Estimates from a network trained on simulations (not first-principles results):

According to an ML model of the study of a defect (r2SCAN, against HSE06's band edges), an interstitial fluorine atom in orthorhombic ZrSnO4 in Cmmm (remark: further charges may be stable) has a ΔEf of the defect at midgap under optimal growth conditions for its formation of 2.61 eV.
According to an ML model of the study of a defect (r2SCAN+rVV10, against HSE06's band edges, with one trapped carrier's self-interaction removed), Te on As's site in Be2AsBr in I-42d (remark: further charges may be stable) has a ΔEf of the defect at midgap under optimal growth conditions for its formation of 0.77 eV.
At the ML model of the study of a defect (r2SCAN+rVV10, against HSE06's band edges, with one trapped carrier's self-interaction removed) level, interstitial Ga in In2SnS4 in Cmcm (remark: further charges may be stable) shows a ΔEf of the defect at midgap under optimal growth conditions for its formation of 0.56 eV.
At the ML-r2SCAN with HSE06 band edges level, an interstitial hydrogen atom in rhombohedral NaGeB3 in R-3m (in the growth limit that most favours this defect) (remark: further charges may be stable) shows a formation energy with the Fermi level at midgap of 1.77 eV.
According to ML-r2SCAN+rVV10 with HSE06 band edges, an aluminum vacancy in tetragonal AgAl3Sb2Po2 in P-4m2 (in the growth limit that most favours this defect) (remark: further charges may be stable) has a formation energy with the Fermi level at midgap of 1.44 eV.
According to an ML model of the study of a defect (r2SCAN+rVV10, against HSE06's band edges), a sulfur dopant on a chlorine site in monoclinic Mg(ClO4)2·2H2O in C2/m (remark: further charges may be stable) has a ΔEf of the defect at midgap under optimal growth conditions for its formation of 0.34 eV.
According to ML-r2SCAN+rVV10 with HSE06 band edges, an aluminum dopant on a magnesium site in monoclinic MgCd2Te3 in Cc (in the growth limit that most favours this defect) (remark: further charges may be stable) has a formation energy with the Fermi level at midgap of -0.08 eV.
At the ML-r2SCAN with HSE06 band edges level, F on O's site in BaZr4(PO4)6 in R-3 (in the growth that favours it most) (remark: further charges may be stable) shows a formation energy with the Fermi level at midgap of 0.47 eV.